Estimates, from a fitted model

# ML-estimated direct band-gap energy [electron volts]; ML-estimated bulk modulus K [GPa]; ML-estimated volume per atom [Å³ per atom]; ML-estimated formation enthalpy [eV/atom]
Li2HfO3 is 5.78 104 10.23 -3.09
Zn2Se3 is 1.83 46.5 23.0 -0.62
GeS0.8Se0.2 is 1.49 38.0 21.0 -0.34
PrFe0.9Ga0.1O3 is 2.34 176 11.92 -2.82
Fe0.12Ga1.88O3 is 4.24 196 10.59 -2.20
MoHfO4 [P63/mmc] is 1.27 208 11.40 -2.89
GaMo0.2Cr0.8O3 is 3.01 206 10.15 -2.25
orthorhombic Ba3SiCl2 [Fddd, #70] is 1.05 27.5 36.4 -1.71
Ca3Bi2H18Br9N3 is 3.30 16.7 17.51 -0.80
Co2N2Zn is 1.20 162 10.22 -0.06
SeBiCl is 1.74 30.0 27.4 -0.67
CaMg3Ti4O12 is 4.24 184 10.25 -3.30
CsSe is 2.27 13.7 43.9 -1.15
K3Cu3PSe is 2.09 25.8 24.8 -0.54
CsAg5Bi2Se6 is 1.04 32.6 26.1 -0.35
Ge0.76P0.19Se is 1.87 22.5 25.7 -0.32
Mg3SbO is 1.71 76 16.68 -1.42
Pb0.5Sr0.5Ti0.995Ni0.005O3 is 3.61 125 12.23 -2.98
Mn2Sb2S5 is 1.53 36.2 21.7 -0.62
Cs3Eu2Br7 is 3.29 15.5 41.9 -2.23
Cu2MgSnTe4 is 1.07 45.1 29.2 -0.39
Co2Os2O7 is 0.37 211 10.35 -1.21
Al0.1Ga1.9O3 is 5.23 186 10.43 -2.32
BaBiW2O8 is 3.86 79 14.42 -2.30
rhombohedral YMoN3 [R3c, #161] is 2.13 124 13.11 -1.00
EuSm2O4 [I-43d] is 1.98 119 15.50 -3.62
Zr3Cr3BH6O15 is 3.65 145 9.33 -2.41
Sr3Al4Cd4SeS12 is 3.71 46.3 23.8 -1.43
Ca0.5Zn0.5Ti0.995Mn0.005O3 is 4.11 164 10.91 -3.06
Co11CdO16 is 2.02 226 9.42 -1.32
KLa2CuS4 is 2.21 49.8 25.1 -1.93
BaCl3Tb is 1.43 33.6 29.1 -2.35